Surrogate-model predictions

When the NbAs(101)/hexagonal YSi2(11-20) interface is calculated with ML-estimated r2SCAN+rVV10, the ideal work of separation is 2 J/m².